Surrogate-model predictions for materials that may not exist (not calculations)

With ML-r²SCAN+rVV10, we obtain for Si₂SbSe₄ (space group P1̄, no. 2) an average electron effective mass of 0.5 m₀.

Calculations on TiNbSnB (space group P6̄m2, no. 187) with ML-DFT-r2SCAN yield a formation enthalpy of -0.6 eV/atom.

Calculations on the β-AlGaO₃/β-(Al₀.₃₇₅Ga₀.₆₂₅)₂O₃ heterojunction, strained to β-Al₀.₇₅Ga₁.₂₅O₃ (2̄01) with an ML model of a dielectric-dependent hybrid with spin–orbit coupling (remark: this method failed a lab check) yield a CBM of the second layer relative to the first layer of -0.3 eV.

Calculations on Ga-doped Al at 400 K with ML-DFT-r2SCAN yield a free energy of solute segregation to grain boundaries of -0.2 eV.

With ML-DFT-r2SCAN, we obtain for SePtGa (space group F4̄3m, no. 216) (remark: without LO-TO splitting) a maximum zone-center phonon frequency (no LO-TO splitting) of 203 cm-1.

With ML-evGW0, we obtain for Li₆NpO₆ (space group R3̄m, no. 166) an estimated band gap E_g of 5.1 eV.

With ML-DFT-r2SCAN, we obtain for Tl-doped Ag at 600 K a free energy of solute segregation to grain boundaries of -0.2 eV.

Calculations on the In₀.₁₈₇₅Ga₀.₈₁₂₅As₀.₆₈₇₅Sb₀.₃₁₂₅/Al₀.₅₆₂₅Ga₀.₄₃₇₅As₀.₆₂₅Sb₀.₃₇₅ heterojunction, strained to InP (110) with ML-HSE06 with spin–orbit coupling (remark: this method failed a lab check) yield a CBM of the second layer relative to the first layer of 0.7 eV.

Calculations on TlCu₂OsCl₈ (space group P1̄, no. 2) with ML-r²SCAN+U+rVV10 yield a formation enthalpy of -0.8 eV/atom.

With ML-DFT-r2SCAN, we obtain for Cu₃Se₂/InGaAs₂(001) an energy per unit interface area of 0.3 J m-2.

With ML-r²SCAN+rVV10 with HSE06 band edges, we obtain for the SrZnO₂(101)/ZnCN₂(110) heterojunction a VBM of the film relative to the substrate of 0.4 eV.

With ML-RPBE, we obtain for Ir₃As(110) (space group I4̄, no. 82) an E_ads(O) from RPBE of 1.1 eV.